About these data: all values are estimated by a machine-learned model of the named method and are neither calculated nor measured. Some random noise has been added.

Estimated attachment energy (one extra neutral interstitial joining a neutral cluster, positive if bound) for the complex formed when an extra silver atom between lattice sites joins a monovacancy with three Te substituted in its first shell in diamond-cubic germanium (ML-DFT-HSE06): about 2.0 eV.
ML-DFT-HSE06 stepwise interstitial binding energy for a single carbon interstitial added to the SnV cluster in diamond-cubic Ge (Fd3̄m) (remark: all defects neutral): 4.08 eV.
If you need the binding energy Eb (positive means attraction) for neutral defects for C on Ge's site next to Cr on Si's site in zinc-blende SiGe (F-43m, an ordered alloy), ML-DFT-HSE06 gives 1.0 eV.
ML-DFT-HSE06 predicts the binding energy (positive if they attract) (between neutral defects) for a Pd-for-Ge substitution next to a Ru-for-Si substitution in zinc-blende SiGe (F-43m, alloy with ordered site occupancy) to be 0.3 eV.
Property: interstitial detachment energy (cost of moving the added interstitial far from the cluster, all species neutral); system: a monovacancy with one Al substituted in its first shell in α-Ge with the zirconium interstitial attached; ML-DFT-HSE06 value: 2.4 eV.
Next is the dopant-decorated vacancy SeSiV in diamond-cubic germanium, where ML-DFT-HSE06 puts the overall cluster binding energy (all species neutral, positive when more stable than the fully separated parts) at 2.7 eV.
The ML-DFT-HSE06 result for the binding energy (positive if they attract) (between neutral defects) of a Pt substitutional paired with a B substitutional (PtGe–BGe) in α-Ge is -0.1 eV.
The predicted stepwise interstitial binding energy for copper at an interstitial site attached to the B4V cluster in diamond-cubic Ge (No. 227) (remark: all defects neutral), using ML-DFT-HSE06, is about 2.5 eV.
